## HfS$_{2}$(0001)/LiNbO$_{3}$(11-20)
ML-r2SCAN+rVV10 results
remark: this method failed a lab check
work of separation: 0.3 J/m²